Rb4Mg2PbSn (Amm2)
functional: ML-r2SCAN shifted to the HSE06 gap
direct absorption at 589 nm: 63.0 per μm